Estimated by a model fitted to DFT

estimated DFT-r2SCAN gives Zr diffusing interstitially in zinc blende indium monophosphide (charge state +2) a migration barrier of 1.48 eV. surrogate DFT-r2SCAN predicts that Ti diffusing interstitially in monoclinic zirconium(IV) oxide (charge state +3) has a migration barrier of 2.46 eV. surrogate DFT-r2SCAN gives Mg diffusing interstitially in 4H-carborundum (charge state +2) a migration barrier of 2.46 eV. estimated DFT-r2SCAN predicts that Pd diffusing interstitially in diamond-cubic elemental silicon (charge state +1) has a migration barrier of 0.22 eV.